# Properties predicted by machine learning for known or invented materials

Na2TlAsS4 [No. 31] | ML-r2SCAN | optical dielectric constant calculated with r2SCAN: 5.02
La4P2Te2S [No. 12] | ML-r2SCAN and r2SCAN+rVV10 | high-frequency dielectric constant: 9.4
AgBiOS [No. 148] | ML-HSE06 | high-frequency dielectric constant: 8.1
Sr2HfF8 [Pm] | ML-HSE06 | high-frequency dielectric constant: 2.27
Sr2Mn3F9 [C2/m] | ML-r2SCAN | optical dielectric constant calculated with r2SCAN: 2.34
Ca2Hf3O8 [No. 8] | ML-r2SCAN+U | high-frequency dielectric constant: 3.65
ordered K0.4Na0.6H [No. 142] | ML-r2SCAN | high-frequency dielectric constant: 2.61
Be4Zn2Cu2SiS9 [Cmmm] | ML-r2SCAN and HSE06 | high-frequency dielectric constant: 5.41
AgZn2GaSe4 [No. 121] | ML-HSE06 | high-frequency dielectric constant: 6.52
CdBe3Se4 [No. 215] | ML-HSE06 | high-frequency dielectric constant: 5.74
Te(H2PO4)2·2H2O [No. 14] | ML-HSE06 | high-frequency dielectric constant: 2.62
RbHfMn2AgTe5 [No. 1] | ML-r2SCAN | optical dielectric constant calculated with r2SCAN: 7.90
SrCrO(BO3) [No. 62] | ML-r2SCAN+U and HSE06 | high-frequency dielectric constant: 3.54
Sr3Al2Ge3O12 [No. 5] | ML-HSE06 | high-frequency dielectric constant: 3.06
strontium titanium oxide (SrTiO3) [No. 167] | ML-r2SCAN | high-frequency dielectric constant: 5.70
SrLu2Te4 [Pmn21] | ML-r2SCAN | high-frequency dielectric constant: 7.68
HfO(TeO4) [No. 62] | ML-HSE06 | high-frequency dielectric constant: 3.29
BaCa5Te6 [No. 12] | ML-HSE06 | high-frequency dielectric constant: 5.70
Ra2Te3 [R-3] | ML-HSE06 | high-frequency dielectric constant: 6.25
ErPS4 [I41/acd] | ML-r2SCAN | optical dielectric constant calculated with r2SCAN: 5.66
SrLaMgNbO6 [No. 7] | ML-r2SCAN | high-frequency dielectric constant: 4.36
K3Fe(PO4)2 [No. 164] | ML-r2SCAN+U and HSE06 | high-frequency dielectric constant: 2.88
Rb2Fe2Si3GeO12 [No. 119] | ML-r2SCAN+U and HSE06 | high-frequency dielectric constant: 2.77
Cs3RbHg3HF11 [No. 122] | ML-r2SCAN | optical dielectric constant calculated with r2SCAN: 2.56